Values estimated by a neural network for materials that may not exist:

AgCuGeSiTe₄ [I4̄] by ML-r2SCAN+rVV10 => isotropic average of the lattice thermal conductivity tensor at 300 K without isotopic disorder (phonon Boltzmann equation, r2SCAN meta-GGA) 1.4 W/m-K
Be₄Cd₃Hg₉Te₁₆ [Im3̄m] by ML-r2SCAN meta-GGA => isotropic average of the lattice thermal conductivity tensor at 300 K without isotopic disorder (phonon Boltzmann equation, r2SCAN meta-GGA) 0.5 W/m-K
Pb₄Cu₂SbAsO₁₃ [C2], temperature: 300 by ML-r2SCAN meta-GGA => isotropic average of the lattice thermal conductivity tensor at 300 K without isotopic disorder (phonon Boltzmann equation, r2SCAN meta-GGA) 1.2 W/m-K
Sr₂MnSbAsN₁₀ [P2₁/m] by ML-r2SCAN+rVV10 => isotropic average of the lattice thermal conductivity tensor at 300 K without isotopic disorder (phonon Boltzmann equation, r2SCAN meta-GGA) 2.3 W/m-K
Y₃BiThO₄Te [P4/nmm], temperature: 300 by ML-r2SCAN meta-GGA => isotropic average of the lattice thermal conductivity tensor at 300 K without isotopic disorder (phonon Boltzmann equation, r2SCAN meta-GGA) 5 W/m-K
Gd₂Te₄S₁₁ [P1] by ML-r2SCAN meta-GGA => isotropic average of the lattice thermal conductivity tensor at 300 K without isotopic disorder (phonon Boltzmann equation, r2SCAN meta-GGA) 0.7 W/m-K
Mg₄Al₆O₁₂Te [I4̄3m], calculated at 300 K by ML-r2SCAN meta-GGA => lattice thermal conductivity without isotope scattering 11 W/m-K
ZnAl4P4Se [R3m], at 300 K by ML-r2SCAN meta-GGA => lattice thermal conductivity without isotope scattering 22 W/m-K